Estimates, from a fitted model

Columns: ML-estimated Debye characteristic temperature [K]; ML-estimated volume per atom [Å³ per atom]; ML-estimated melting point [K]; ML-estimated formation enthalpy [eV/atom]
ScRhSi = 430 15.78 2105 -1.14
AuCaSi3 = 380 18.64 1295 -0.36
AlPd2Ta (No. 225) = 210 15.14 1829 -0.59
Cr1.65Fe0.35As = 360 13.66 1403 -0.24
LaPd1.2Pt0.8Sb2 = 200 22.2 1577 -0.96
HfO8Sc4 = 590 11.50 2535 -3.90
Fe2GeMo2 = 420 13.40 1664 -0.11
Mn2.88Sn1.12 = 280 16.07 1259 -0.07
Na0.56Cd0.44Cu3Ru4O12 = 510 10.15 1426 -1.10
Y2HfGa12Fe12Ni2 = 380 14.49 1348 -0.35
Ba2Mg3Si = 240 30.9 1046 -0.29
LuNRe2Si (No. 63) = 320 14.49 2266 -0.74
P2Ti3 = 490 14.82 2145 -1.24
Cd2Si2SbAs3 = 260 24.8 1025 -0.15
As5Ca5In4 = 250 25.7 1357 -0.83
CeAuAl2.7Ga0.3 = 310 20.3 1517 -0.67
LaSr0.3Ba0.7NiO4 = 360 13.74 1790 -2.69
Cs15Na3Si3As10 = 130 37.3 898 -0.58
Ni17Zr15 = 280 16.41 1478 -0.47
Au3Te4Ti = 150 26.5 956 -0.30
Ca2CuO6Te (No. 87) = 450 11.74 1712 -2.16
Zr0.64Ni2Sn2.36 = 310 17.61 1395 -0.44
VB6 = 1100 7.76 2253 -0.27
Mo0.02W0.98Se2 = 230 20.2 1639 -0.65